Estimates, from a fitted model

# ML-estimated highest Γ-point phonon frequency [THz]; ML-estimated modulus of elasticity [gigapascals]; ML-estimated characteristic Debye temperature [kelvins]
K2NaFe0.96Cr0.04F6 = 16, 61, 390
Rh0.06Sc2.94AlSb0.95 = 11, 140, 380
H7O11 = 100, 20, 300
Rb2TeS3 = 12, 20, 150
SmSb2IO9 = 25, 110, 330
La3Cr(ClO2)3 = 25, 90, 310
K2SrGe2O6 = 25, 74, 350
YbGaSi = 10, 110, 280